Surrogate-model predictions

Crystal & Space group & Case & Method & Result \\
\hline
SiC & F-43m & W interstitial with charge 0, 3C & ML-estimated HSE06 & migration barrier 2.34 eV \\
AlAs & F-43m & F(i), q = +1, zinc-blende & ML-estimated r2SCAN & migration barrier 1.32 eV \\
ZrO2 & P42/nmc & Ni migration by the interstitial mechanism, tetragonal, charge +2 & ML-estimated r2SCAN & migration barrier 2.27 eV \\
wurtzite GaN & - & interstitial Be beside Si on the Ga site & surrogate HSE06 & binding energy of the neutral pair -0.2 eV \\